Formula & Space group & Case & Functional & Percentage of the inverse lifetime of heat-carrying phonons due to four-phonon collisions \\
\hline
CaO5Ti2 & Pmmn & at 300 K & ML-r2SCAN+U & 8.0 \\
CaMg2Te3 & P-3m1 & at 300 K & ML-r2SCAN+rVV10 & 11.4 \\
Ba3O9TcTi2 & P6_3mc & at 300 K & ML-r2SCAN+U & 5.42 \\
SrGe7N10 & Pc & at 300 K & ML-r²SCAN & 17.7 \\
Cr4FeS4Se4Tl & F-43m & at 300 K & ML-r²SCAN & 10.0 \\
Li7NbO6 & R3 & at 300 K & ML-r²SCAN & 9.4 \\
O7P2Ru & P-1 & at 300 K & ML-r²SCAN & 14.3 \\
CeGe3N5 & P2_12_12_1 & at 300 K & ML-r²SCAN & 5.77 \\
Ba3Ga2O9W & P6_3mc & at 300 K & ML-r²SCAN & 6.7 \\
Ba2FeO7Sn2 & P-42_1m & at 300 K & ML-r2SCAN+U & 16.2 \\
S6Si2Zr & P-3m1 & at 300 K & ML-r2SCAN+rVV10 & 6.0 \\
GaNa4O10SbSn & P-3 & at 300 K & ML-r²SCAN & 10.9 \\